Rough figures, taken from calculations and perturbed at random.

The approximate HSE06 value of the metastable (0/+) charge transition level below the CBM for Si on Hf's site next to interstitial H in HfSiO4 (I41/amd) is 2.69 eV.
Density functional theory with approximate HSE06 puts the metastable (0/+) charge transition level below the CBM for interstitial H in diamond cubic Si (Fd-3m) at -0.35 eV.
Our approximate HSE06 estimate of the metastable (2-/-) charge transition level below the CBM for the (La_Zr + Al_Hf) complex in ordered Hf0.5Zr0.5O2 (Pc, an ordered alloy) (remark: Al_Hf–La_Zr can rearrange into a lower defect) is 4.53 eV.
We consider the (Ta_Hf + Ba_Hf) complex in baddeleyite-type HfO2 (remark: the host may rearrange around Ba_Hf–Ta_Hf(+1)), for which the approximate HSE06 metastable (0/+) charge transition level below the CBM is 4.00 eV.
With exchange and correlation described by approximate HSE06, the metastable (6+/7+) charge transition level below the CBM for the (Ti_Al + C_O) complex in α-Al2O3 (R-3c) (remark: C_O–Ti_Al(+7) may not be converged; the host may rearrange around C_O–Ti_Al(+7)) is about 6.71 eV.
What does approximate HSE06 give for the metastable (3-/2-) charge transition level below the CBM of the (F_O + F_O) complex in hafnon (HfSiO4) (remark: the host may rearrange around F_O–F_O(-2))? about 0.2 eV.
